Tb(SH)$_3$ (I4$_1$/a); ML-r2SCAN shifted to the HSE06 gap; Abbe number V$_d$: 18.6
C$_{14}$H$_{12}$Br$_2$N$_8$O$_4$Pd (P-1); ML-r2SCAN+rVV10 shifted to the HSE06 gap; Abbe number V$_d$: 15.8
RbPuSbO$_6$ (Imma); ML-r2SCAN shifted to the HSE06 gap; Abbe number V$_d$: 11.4
Pb3Sc2O5Br2 (I4/mmm); ML-r2SCAN+rVV10 shifted to the HSE06 gap; Abbe number V$_d$: 18.5
C$_5$H$_{12}$LaBr$_2$O$_{11}$As$_2$ (C2/m); ML-r2SCAN+rVV10 shifted to the HSE06 gap; Abbe number V$_d$: 38.2
Ge18H34F4O10U (P1); ML-r2SCAN+rVV10 shifted to the HSE06 gap; Abbe number V$_d$: 20.9
Sr$_2$(OH)$_2$ICl (P3m1); ML-r2SCAN shifted to the HSE06 gap+SOC; Abbe number V$_d$: 37.5
La$_2$WTe$_6$O$_{18}$ (P3c1); ML-r2SCAN+rVV10 shifted to the HSE06 gap; Abbe number V$_d$: 22.4
Sr$_2$(BO$_3$)Cl (P-3m1); ML-r2SCAN shifted to the HSE06 gap; Abbe number V$_d$: 56.9
Rb4CoW2O7 (P-1); ML-r2SCAN+U shifted to the HSE06 gap; Abbe number V$_d$: 15.0
AcPuO$_5$ (C2/c); ML-r2SCAN shifted to the HSE06 gap; Abbe number V$_d$: 11.3
Sr3In8Cl2O11F6 (P21); ML-r2SCAN shifted to the HSE06 gap; Abbe number V$_d$: 32.4
Tl$_2$H$_2$P$_2$O$_7$ (Fddd); ML-r2SCAN shifted to the HSE06 gap; Abbe number V$_d$: 35.4
Ba4ZnFeGe4O14 (Pmma); ML-r2SCAN+U shifted to the HSE06 gap; Abbe number V$_d$: 34.7
HfZrH2O5 (Pbam); ML-r2SCAN shifted to the HSE06 gap; Abbe number V$_d$: 46.8
CsPaH$_2$Cl$_8$ (P-1); ML-r2SCAN+rVV10 shifted to the HSE06 gap; Abbe number V$_d$: 28.3
Sc$_3$VPt$_2$Se$_2$O$_{15}$ (P-1); ML-r2SCAN shifted to the HSE06 gap; Abbe number V$_d$: 19.2
Sr$_2$GeF$_8$ (P-1); ML-r2SCAN shifted to the HSE06 gap; Abbe number V$_d$: 107
Rb$_3$NaTi$_2$F$_{12}$ (R3m); ML-r2SCAN shifted to the HSE06 gap; Abbe number V$_d$: 56.7
BaGa2P2O7 (R32); ML-r2SCAN shifted to the HSE06 gap; Abbe number V$_d$: 45.1
FeMo$_2$O(SiO$_4$)$_2$ (Pnma); ML-r2SCAN+U shifted to the HSE06 gap; Abbe number V$_d$: 14.3
FrCsI2 (R-3m); ML-r2SCAN shifted to the HSE06 gap+SOC; Abbe number V$_d$: 25.6
åkermanite-type Ba$_2$MnGe$_2$O$_7$; ML-r2SCAN+U shifted to the HSE06 gap; Abbe number V$_d$: 44.2
TlPbNpBr$_6$ (P6$_3$/m); ML-r2SCAN+U+rVV10 shifted to the HSE06 gap; Abbe number V$_d$: 23.6
Li$_4$(OH)$_3$I (P2$_1$/m); ML-r2SCAN shifted to the HSE06 gap; Abbe number V$_d$: 41.1
Cs$_2$SiO$_2$S (C2/m); ML-r2SCAN+rVV10 shifted to the HSE06 gap; Abbe number V$_d$: 36.1
NaSrAgSnF$_6$ (P2); ML-r2SCAN shifted to the HSE06 gap; Abbe number V$_d$: 22.6
B$_7$H$_8$N$_2$ (I-4); ML-r2SCAN+rVV10 shifted to the HSE06 gap; Abbe number V$_d$: 32.8
NaYCaCl$_6$ (P-31c); ML-r2SCAN+rVV10 shifted to the HSE06 gap; Abbe number V$_d$: 42.6
RbSn$_2$VF$_8$ (P-1); ML-r2SCAN+U+rVV10 shifted to the HSE06 gap; Abbe number V$_d$: 31.8
C$_{11}$H$_{11}$N$_3$O$_2$ (Cc); ML-r2SCAN+rVV10 shifted to the HSE06 gap; Abbe number V$_d$: 13.8
TlAuBr$_2$ (C2/m); ML-r2SCAN+rVV10 shifted to the HSE06 gap; Abbe number V$_d$: 13.4